Output of a DFT surrogate for real and hypothetical materials:

With ML-DFT-r2SCAN, we obtain for YFe6Sb6 [R-3] a product of electrical resistivity ρ and carrier mean free path λ of 38.0 ×10⁻¹⁶ Ω m².
With ML-DFT-r2SCAN, we obtain for CaBr$_{3}$Ga$_{4}$ [P31m] a product of electrical resistivity ρ and carrier mean free path λ of 58.3 ×10⁻¹⁶ Ω m².
With ML-DFT-r2SCAN, we obtain for YTiPd$_{4}$ [F$\bar{4}$3m] a product of electrical resistivity ρ and carrier mean free path λ of 16.1 ×10⁻¹⁶ Ω m².
With ML-DFT-r2SCAN, we obtain for La3Ti2Bi3 [P63/mcm] a product of electrical resistivity ρ and carrier mean free path λ of 42.3 ×10⁻¹⁶ Ω m².
Calculations on Y$_{6}$MnTe$_{2}$ [P$\bar{6}$2m] with ML-r2SCAN+rVV10 yield a product of electrical resistivity ρ and carrier mean free path λ of 43.1 ×10⁻¹⁶ Ω m².
With ML-DFT-r2SCAN, we obtain for NpGeB$_{14}$Ru$_{6}$ [Immm] a product of electrical resistivity ρ and carrier mean free path λ of 27.5 ×10⁻¹⁶ Ω m².
With ML-DFT-r2SCAN, we obtain for Fe$_{15}$TlAl$_{4}$ [R$\bar{3}$] a product of electrical resistivity ρ and carrier mean free path λ of 14.3 ×10⁻¹⁶ Ω m².
Calculations on Ti$_{3}$VAl$_{2}$ [Cmmm] with ML-DFT-r2SCAN yield a product of electrical resistivity ρ and carrier mean free path λ of 24.6 ×10⁻¹⁶ Ω m².